Surrogate-model predictions

Calculations on As migration by the interstitial mechanism in GaP in F-43m (zinc-blende, charge +3) with estimated r2SCAN yield a migration barrier of 1.54 eV.
With surrogate HSE06, we obtain for the Sr_Cd-V_Cd pair in charge state -2 in CdTe (zinc-blende) an energy barrier for diffusion (excluding formation) of 1.52 eV.
Calculations on Si_Ge + V_Ge complex [-2] in Ge in Fd-3m (diamond-cubic) with estimated r2SCAN yield a migration barrier of 1.14 eV.
Calculations on interstitial vanadium diffusion in zircon-type HfSiO₄ in I4₁/amd, #141 (q = +1) with ML-estimated r²SCAN yield a migration barrier of 0.82 eV.
Calculations on the +1 state of the interstitial Ni atom in BAs (zinc-blende) with ML-HSE06 yield an energy barrier for diffusion (excluding formation) of 1.13 eV.
Calculations on the +2 state of the Fe interstitial in HfO2 (monoclinic) with estimated HSE06 yield a migration barrier of 3.49 eV.
With ML-estimated r2SCAN, we obtain for Pd hopping via vacancies in Ir in Fm-3m (fcc, on Ir's site, paired with a vacancy of Ir) a diffusion barrier of 2.48 eV.
With ML-predicted r2SCAN, we obtain for interstitial Ta in the +5 charge state in tetragonal ZrO2 a hopping barrier for long-range diffusion of 2.59 eV.
With ML-r2SCAN, we obtain for the Hf interstitial [+4] in Si in Fd-3m (diamond-cubic) a rate-limiting migration barrier of 1.7 eV.
With surrogate r2SCAN, we obtain for Pd in interstitial configuration in charge state +3 in wurtzite GaN a migration enthalpy of 1.16 eV.
Calculations on the Cu_Ti–V_Ti complex carrying total charge -6 in rutile TiO2 with ML-r2SCAN yield an activation energy for migration of 1.59 eV.
Calculations on the -5 state of K(Ga) diffusing via V(Ga) in Ga2O3 (β-phase) with estimated r2SCAN yield a migration barrier of 2.24 eV.
Calculations on the Ga_Ni–V_Ni complex in NiSi2 in Fm-3m (fluorite-type) with surrogate r2SCAN yield a migration enthalpy of 3.46 eV.
Calculations on Ru_C with a neighbouring V_C in TiC in Fm-3m (rock-salt) with ML-r2SCAN yield an activation energy for migration of 4.55 eV.
Calculations on Ta on the Be site paired with a Be vacancy in the -2 charge state in BeO (wurtzite) with ML-r2SCAN yield a diffusion barrier of 2.34 eV.
Calculations on Fe on interstitial sites in charge state 0 in ZnO in P63mc (wurtzite) with ML-HSE06 yield a migration enthalpy of 0.68 eV.